{"formula": "BiSb3(PO4)6", "sg": "R3", "xc": "ML-r2SCAN meta-GGA", "transverse sound velocity [km/s]": 3.33}
{"formula": "GeSiOx glass (Ge:Si = 82:18)", "xc": "ML-r²SCAN with HSE06's shift", "remark": "a learned potential made the glass; this method failed a lab check", "refractive index (633 nm)": 1.600}